Surrogate-model predictions

Calculations on rhodium(100) [Fm-3m] on lanthanum rhodate (110) [Pnma] with ML-estimated r²SCAN+rVV10 (remark: this method failed a lab check: work of separation) yield a work of separation of 2.4 J/m².

With ML-estimated r²SCAN+rVV10, we obtain for cobalt(100) [Fm-3m] on palladium monotelluride (0001) [P6₃/mmc] a work of separation of 2.65 J/m².

With ML-estimated r²SCAN+rVV10, we obtain for boron phosphide (110) [F-43m] on BaSiN₂(010) [Cmce] a work of separation of 0.68 J/m².

Calculations on hafnium oxide (010) [Pbca] on chromia(01-12) [R-3c] with ML-estimated r²SCAN+rVV10 yield a work of separation of 3.08 J/m².

With ML-estimated r²SCAN+rVV10, we obtain for titanium diantimonide (112) [I4/mcm] on lithium peroxide (0001) [P6₃/mmc] (remark: this method failed a lab check: work of separation) a work of separation of 1.66 J/m².

Calculations on tantalum carbide (100) [Fm-3m] on Na₄OI₂(001) [I4/mmm] with ML-estimated r²SCAN+rVV10 (remark: this method failed a lab check: work of separation) yield a work of separation of 0.41 J/m².

Calculations on Zn₂PN₃(100) [Cmc2₁] on HZO(001) [P-1] [baddeleyite (001)] with ML-estimated r²SCAN+rVV10 yield a work of separation of 2.11 J/m².

With ML-estimated r²SCAN+rVV10, we obtain for lanthanum dihydride (111) [Fm-3m] on RbDyO₂(10-14) [R-3m] (remark: this method failed a lab check: work of separation) a work of separation of 0.94 J/m².

Calculations on P63/mmc Ti2InN(0001) on Pnma PtSi(100) with ML-estimated r²SCAN+rVV10 yield a work of separation of 4.5 J/m².

Calculations on HoRh(111) [Pm-3m] on ditantalum nitride (10-10) [P-31m] with ML-estimated r²SCAN+rVV10 yield a work of separation of 3.84 J/m².

Calculations on P21 HfZrO4(001) [ferroelectric hafnia (100)] on R-3m BaGeF6(10-10) with ML-estimated r²SCAN+rVV10 yield a work of separation of 0.59 J/m².

With ML-estimated r²SCAN+rVV10, we obtain for MgPd(100) [Pm-3m] on TiRe(110) [Pm-3m] a work of separation of 3.89 J/m².